Formula & Symmetry & System & Theory & Remark & Result \\
\hline
BeTiO$_3$ & R$\bar{3}$c & point defect H$_{\mathrm{i}}$ & ML-DD-RSH-CAM & further charges may be stable & (+1/0) defect level above the top of the valence band 4.38 eV \\
Hf$_5$Si$_3$/CdTe(001) interface & - & - & ML-r²SCAN & - & specific interface energy γ$_i$ 0.50 J/m2 \\
(110)-oriented Ni(BiF$_4$)F surface & C2/c & from the bulk band edges & ML-HSE & - & ionization potential 8.46 eV \\
La$_3$Ir electrode on a-HfO$_2$ & - & - & ML-r²SCAN & a learned potential made the glass; this method failed a lab check & EWF 3.28 eV \\
MoZr on amorphous ZrO2 with 4.5 O/nm² between them & - & - & ML-r²SCAN & a learned potential made the glass & unrelaxed W$_{sep}$ 3.82 J/m2 \\
(10$\bar{1}$1)-oriented Zr$_2$CS surface & P6$_3$/mmc & - & ML-r²SCAN & - & surface energy γ 1.99 J/m2 \\
monolayer BiOI on PdTe2 & - & - & ML-r2SCAN+rVV10 & - & unrelaxed work of adhesion 0.23 J/m2 \\
Pt5Ga3 on InAs(001) & - & - & ML-r²SCAN & - & specific interface energy γ$_i$ 0.63 J/m2 \\
MgZn3Co6Sb6 & P21 & - & ML-HSE & - & predicted band gap 0.00 eV \\
InAs0.4375P0.5625/GaAs0.1875Sb0.8125 on GaSb(001) & - & - & ML-HSE06 + SOC & this method failed a lab check & E$_v$(first layer) - E$_v$(second layer) -0.65 eV \\
glassy silicon tantalum yttrium oxynitride (Ta/(Si+Ta+Y) = 0.29, Y/(Si+Ta+Y) = 0.26, N/(N+O) = 0.32) & - & - & an ML model of a learned potential & - & dens. 5.19 g cm⁻³ \\
NaSiO(OH)3 & P63 & - & ML-r2SCAN+rVV10 & - & rigidity modulus 29.5 GPa \\
Tm$_2$Cu(SeO$_4$)$_2$(TeO$_3$)$_2$ & P$\bar{1}$ & - & ML-r2SCAN and HSE06 & - & ε$_∞$ 3.42 \\
(001)-oriented Al$_2$GeO$_5$ surface & I4$_1$/amd & - & ML-r²SCAN & - & ionization potential 7.55 eV \\
BaLi$_2$GeSeS$_3$ & P1 & - & ML-r²SCAN & - & m$_e$* 0.65 m0 \\
NdB$_3$O$_6$(10$\bar{1}$) [C2/c] on top of PbS(100) [Fm$\bar{3}$m] & - & - & ML-r2SCAN+rVV10 with HSE06 band edges & 4f levels left out & E$_v$(film) - E$_v$(substrate) -3.22 eV \\
CdY on amorphous SiO2 & - & - & ML-r²SCAN & a learned potential made the glass & unrelaxed W$_{sep}$ 2.12 J/m2 \\
amorphous C62La38 oxide & - & - & ML-r2SCAN+rVV10 & a learned potential made the glass & formation energy -2.90 eV atom⁻¹ \\
InAs0.9375Sb0.0625/In0.25Al0.75As on InP(001) & - & - & ML-HSE06 + SOC & this method failed a lab check & E$_v$(first layer) - E$_v$(second layer) 0.55 eV \\
ErLa$_{3}$O$_{6}$ & Ia$\bar{3}$ & neutral $\mathrm{V_{O}}$, O-rich & ML-r²SCAN & - & formation enthalpy 6.52 eV \\
AlV$_7$Zn$_{15}$GaAg$_7$ & Imm2 & - & ML-r²SCAN & - & formation energy per atom -0.04 eV atom⁻¹ \\
FeVWO$_7$ & P$\bar{1}$ & - & ML-HSE06, on the structure from r2SCAN+U+rVV10 & - & ε$_∞$ 4.13 \\
glassy magnesium aluminum oxynitride (Al/(Mg+Al) = 0.2, N/(N+O) = 0.42) & - & - & ML-r2SCAN+rVV10 & a learned potential made the glass & formation energy -1.98 eV atom⁻¹ \\
hexagonal tungsten bronze-type AlF$_3$ & - & point defect O$_{\mathrm{F}}$ & ML-r2SCAN with HSE06 band edges & further charges may be stable & (+1/0) defect level above the top of the valence band 1.96 eV \\
TlLaTe$_4$ & P4/nbm & - & ML-r²SCAN & - & bulk modulus 28.8 GPa \\
rhombohedral lithium cobalt oxide (10-14) on a monoclinic bismuth vanadate (010) substrate, fit 2 & - & - & ML-r2SCAN+rVV10 & this method failed a lab check & work of separation W$_{sep}$ 1.19 J/m2 \\
La$_2$MnGa$_6$ & Fm$\bar{3}$m & - & ML-r²SCAN & - & formation energy per atom -0.62 eV atom⁻¹ \\
(0001)-oriented Sr$_6$Ca$_2$MgTe$_9$ surface & P$\bar{3}$m1 & - & ML-r²SCAN & - & ionization potential 5.33 eV \\
ordered Hf$_{0.5}$Ti$_{0.5}$O$_2$ & P2$_1$2$_1$2 & point defect Mg$_{\mathrm{i}}$ & an ML model of the study of a defect (r2SCAN, against HSE06's band edges, with one trapped carrier's self-interaction removed) & further charges may be stable & formation energy of the defect with the Fermi level at mid-gap, under growth conditions that favour it -1.54 eV \\
Co2AuSn4 & R-3m & - & ML-r²SCAN & - & predicted band gap 0.00 eV \\
(211)-oriented Y$_2$PdGa$_{10}$ surface & I4/mmm & - & ML-r²SCAN & - & E$_{vac}$ − E$_F$ 4.20 eV \\
In$_2$ZrF$_{11}$ & Ibam & - & ML-r2SCAN and HSE06 & - & ε$_s$ 8.9 \\